ordered TiSn₀.₅Ge₀.₅Ru₂ [Fm-3m], for T = 300 K | ML-DFT-r2SCAN | anharmonic phonon line width in % of frequency (heat-capacity-weighted average) 0.3
RaSnF₆ [F-43m] | ML-DFT-HSE06 | predicted lowest direct bandgap 7.8 eV
Ti2MnCuRh2Ga2 [P-4m2] | ML-DFT-r2SCAN | ħω of the lowest plasmon 16 eV
AgYZnAl [F-43m] | ML-DFT-r2SCAN | imaginary dielectric function ε2 (interband only) at 3 eV 15
Y2Pt4TlAl3 [P-4m2] | ML-DFT-r2SCAN | ρλ along the worst axis 29 ×10⁻¹⁶ Ω m²
MnSiB3Mo9Pt [I-4m2] | ML-DFT-r2SCAN | imaginary dielectric function ε2 (interband only) at 2 eV 30
Y6Zn5Al [R32] | ML-DFT-r2SCAN | R(550 nm) 52 %
Y3NiBS7 [P63] | ML-DFT-r2SCAN | ZPE 45 meV per atom
hexagonal CuAlO₂ (11-20)/Cu₃VSe₄ (110), fit 2 | ML-r2SCAN+rVV10 | potential step due to the interface dipole -0.3 eV
PdIrSbO₆ [P-31c] | ML-DFT-r2SCAN | D(EF) 0.27 per eV per atom
SrRu₃Sn₆ [Cmcm] | ML-DFT-r2SCAN | net magnetization 0.00 μ_B/atom
La₁₆Nb₈Te₅Ru₂Pt₇ [P-6m2] | ML-r2SCAN+rVV10 | imaginary dielectric function ε2 (interband only) at 0.5 eV 58
Ba2TmRuO6 [P-421m] | ML-r2SCAN + spin-orbit coupling | spin-splitting energy ΔE (VB) 0.0 meV
BaAgGa₂ [Cmcm] | ML-DFT-r2SCAN | imaginary dielectric function ε2 (interband only) at 1.25 eV 20
TiTa₂Pt [Ama2] | ML-DFT-r2SCAN | stiffness matrix element C33 419 GPa
CaMgCo₂BiF₁₂ [P-1] | ML-r2SCAN+U | phonon free energy Fph(600 K) -100 meV per atom